Machine-learning estimates, not calculations

δ-TaNi₃(010)/orthorhombic TiGe₂(010) | ML-predicted r2SCAN+rVV10 | ideal work of separation 3.9 J/m2
SiO₂(100) [P4₁2₁2]/hexagonal MoS₂(0001) | ML-predicted r2SCAN+rVV10 | ideal work of separation 0.7 J/m2
pyrite-type PdAs₂(111)/rhombohedral GeSb₂Te₄(0001) | ML-predicted r2SCAN+rVV10 (remark: this method failed a lab check: work of separation) | ideal work of separation 0.9 J/m2
KCl(110) (rock salt type) with a Ce(001) overlayer | ML-predicted r2SCAN+rVV10 (remark: this method failed a lab check: a work of adhesion's change between two substrates) | ideal work of separation 0.5 J/m2
cubic PrH₂(110)/B2 YbIn(100) | ML-predicted r2SCAN+rVV10 | ideal work of separation 1.6 J/m2
B32 LiGa(111)/marcasite-type NiSb₂(010) | ML-predicted r2SCAN+rVV10 | ideal work of separation 1.4 J/m2
PbFCl-type LaSF(101)/orthorhombic PdP₂O₆(210) | ML-predicted r2SCAN+rVV10 | ideal work of separation 2.1 J/m2
orthorhombic CaAg(111)/B1 MgO(100) | ML-predicted r2SCAN+rVV10 (remark: this method failed a lab check: work of separation) | ideal work of separation 0.5 J/m2